Throughout this document, values are a machine-learned model's estimates of what the named functional would produce, not calculations or measurements. Some random noise has been added.

For a pair made of La substituting for Zr and Ge substituting for Hf (LaZr–GeHf) in monoclinic hafnium zirconate (Pc, an ordered alloy), ML-predicted HSE06 hybrid DFT gives the E_bind for neutral defects (positive = bound) as 0.9 eV.
Note that the ML-predicted HSE06 hybrid DFT complex binding energy (neutral pair from neutral constituents, positive means attraction) for interstitial Fe adjacent to a substitutional Mn impurity at the B site in h-boron nitride is 2.50 eV.
We report the ML-predicted HSE06 hybrid DFT complex binding energy (neutral pair from neutral constituents, isolated defects minus complex) for a nearest-neighbor Bi(N)–Ca(B) pair in hexagonal boron nitride as about 4.3 eV.
Note that the ML-predicted HSE06 hybrid DFT binding energy (positive if they attract) (between neutral defects) for As on Ti's site next to interstitial Ni in anatase TiO2 (I41/amd) is 0.6 eV.
The ML-predicted HSE06 hybrid DFT data give the association energy for neutral pair from neutral constituents (> 0 is attractive) for a substitutional niobium impurity at the molybdenum site paired with a substitutional beryllium impurity at the molybdenum site in molybdenite (molybdenum disulfide) (P6₃/mmc) as about 0.4 eV.
The ML-predicted HSE06 hybrid DFT number for the binding energy (neutral defects, positive = bound) of the manganese-manganese pair (Mn_{i}–Mn_{i}) in tetragonal GeO2 is 0.6 eV.
The ML-predicted HSE06 hybrid DFT value of the complex binding energy for neutral pair from neutral constituents (positive if bound) for the Ru interstitial next to Mg incorporated on the Y sublattice in cubic yttrium(III) oxide is 5.1 eV.
System: interstitial Ag next to interstitial Cl in ZrSiO4 (I41/amd); functional: ML-predicted HSE06 hybrid DFT; pairing energy (positive if bound) for neutral pair from neutral constituents: 4.2 eV.
The ML-predicted HSE06 hybrid DFT number for the pairing energy for neutral defects (positive if bound) of a Li interstitial defect next to a substitutional Mo impurity at the Ge site (Li_i–Mo_Ge) in α-quartz GeO2 (P3121, #152) is 4.0 eV.
Entry for a Fe–Ta defect pair (Feᵢ–Taᵢ) in zircon (ZrSiO₄): ML-predicted HSE06 hybrid DFT E_bind (neutral defects, positive means attraction) = about 0.4 eV.
For reference, the ML-predicted HSE06 hybrid DFT pair binding strength (energy by which the neutral pair lies below its separate neutral constituents) for phosphorus substituting for Te immediately neighbouring the gold adatom in 1L molybdenum ditelluride is 1.5 eV.
In the ML-predicted HSE06 hybrid DFT description of the first-neighbour pair formed by the Pd_W substitutional defect and an added silver atom on top of the layer in 1L tungsten diselenide, the defect binding energy (pair and separate parts all uncharged, positive means bound) is about 1.4 eV.
The ML-predicted HSE06 hybrid DFT data give the pairing energy (neutral defects, positive means attraction) for Co on In's site next to interstitial Cl in CuAu-I ordered InGaAs2 (P-4m2, an ordered alloy) as 0.38 eV.
